Machine-learning estimates for possibly hypothetical materials:

AgAs₂FeO₆ (#15); ML-r2SCAN (remark: without LO-TO splitting); highest zone-center phonon frequency 870 cm-1
LiO₃Ru (#148); ML-r2SCAN (remark: without LO-TO splitting); highest zone-center phonon frequency 684 cm-1
rubidium iodate (RbIO₃) (#161); ML-r2SCAN (remark: without LO-TO splitting); highest zone-center phonon frequency 792 cm-1
La8Ir4Pd (I4/mcm); ML-r2SCAN (remark: without LO-TO splitting); highest zone-center phonon frequency 147 cm-1
K₃O₆Rb₂Tc (#47); ML-HSE06 (remark: without LO-TO splitting); highest zone-center phonon frequency 734 cm-1
AgBaF₆Rh (#149); ML-r2SCAN (remark: without LO-TO splitting); highest zone-center phonon frequency 515 cm-1
O₄TiW (#10); ML-r²SCAN+U (remark: without LO-TO splitting); highest zone-center phonon frequency 776 cm-1
Cr₂Fe₂Mn₂O₁₃Rb (#2); ML-r²SCAN+U (remark: without LO-TO splitting); highest zone-center phonon frequency 837 cm-1
K₂MnSe₄Ta (#2); ML-r²SCAN+rVV10 (remark: without LO-TO splitting); highest zone-center phonon frequency 273 cm-1
SrMg4Mn6O15 (Im-3m); ML-r²SCAN+U (remark: without LO-TO splitting); highest zone-center phonon frequency 652 cm-1
CaFe5O7 (Cmcm); ML-r²SCAN+U (remark: without LO-TO splitting); highest zone-center phonon frequency 633 cm-1
RbNb2PSe10 (Pc); ML-HSEsol (remark: without LO-TO splitting); highest zone-center phonon frequency 461 cm-1
Bi4Se3S3 (R3m); ML-r²SCAN+rVV10 (remark: without LO-TO splitting); highest zone-center phonon frequency 247 cm-1
CdF₇TlZr (#63); ML-r²SCAN+U (remark: without LO-TO splitting); highest zone-center phonon frequency 581 cm-1
Bi₂S₂Se (#166); ML-r²SCAN+rVV10 (remark: without LO-TO splitting); highest zone-center phonon frequency 251 cm-1
Ti4Ta2O13 (I-43m); ML-r2SCAN (remark: without LO-TO splitting); highest zone-center phonon frequency 926 cm-1
Al₂MoO₆ (#29); ML-r2SCAN (remark: without LO-TO splitting); highest zone-center phonon frequency 935 cm-1
Y2GeO5 (P-1); ML-r2SCAN (remark: without LO-TO splitting); highest zone-center phonon frequency 812 cm-1
GeS₃ (#5); ML-r²SCAN+rVV10 (remark: without LO-TO splitting); highest zone-center phonon frequency 480 cm-1
BaK₂O₇P₂ (#15); ML-r2SCAN (remark: without LO-TO splitting); highest zone-center phonon frequency 1156 cm-1
Ba₃Ca₉Rh₄Se₂₄ (#5); ML-r2SCAN (remark: without LO-TO splitting); highest zone-center phonon frequency 281 cm-1
O₄P₂Sr (#2); ML-r²SCAN+rVV10 (remark: without LO-TO splitting); highest zone-center phonon frequency 1078 cm-1
La₄N₄S₃Sb₂ (#2); ML-r2SCAN (remark: without LO-TO splitting); highest zone-center phonon frequency 687 cm-1
IrO₆PSr₂ (#12); ML-r2SCAN (remark: without LO-TO splitting); highest zone-center phonon frequency 952 cm-1
Bi₃Cl₄MoNbO₈ (#11); ML-r²SCAN+U (remark: without LO-TO splitting); highest zone-center phonon frequency 922 cm-1
Au₂BaS₄ (#4); ML-r2SCAN (remark: without LO-TO splitting); highest zone-center phonon frequency 396 cm-1
IIr₂Ni₂O₁₇Sr₈ (#44); ML-r2SCAN (remark: without LO-TO splitting); highest zone-center phonon frequency 747 cm-1
SrCu2Sb2 (P4/nmm); ML-r2SCAN (remark: without LO-TO splitting); highest zone-center phonon frequency 189 cm-1
BiGeTe3 (R3m); ML-r²SCAN+rVV10 (remark: without LO-TO splitting); highest zone-center phonon frequency 185 cm-1
Ge₂IrSi₃ (#44); ML-r2SCAN (remark: without LO-TO splitting); highest zone-center phonon frequency 442 cm-1
Fe₅Se₄ (#12); ML-r2SCAN (remark: without LO-TO splitting); highest zone-center phonon frequency 259 cm-1
RuZn₄Zr (#216); ML-r2SCAN (remark: without LO-TO splitting); highest zone-center phonon frequency 293 cm-1